Learned estimates of DFT results for known or invented materials

With ML-HSE06 + SOC, we obtain for the SiGe (Ge content 43.75%)/SiGe (Ge content 75%) heterojunction (substrate: GaAs(110)) (remark: this method failed a lab check) an electron barrier from the first layer into the second of 0.17 eV.

Calculations on the In0.875Ga0.125As0.25P0.75/In0.25Ga0.75As0.6875P0.3125 heterojunction (substrate: GaSb(001)) with ML-HSE06 + SOC (remark: this method failed a lab check) yield an electron barrier from the first layer into the second of -0.08 eV.

With ML-HSE06 + SOC, we obtain for GaAs0.6875Sb0.3125/AlP on InP(001) (remark: this method failed a lab check) an electron barrier from the first layer into the second of -0.11 eV.

Calculations on the Al0.1875Ga0.8125As0.625P0.375/aluminum arsenide heterojunction (substrate: GaAs(001)) with ML-HSE06 + SOC (remark: this method failed a lab check) yield an electron barrier from the first layer into the second of -0.20 eV.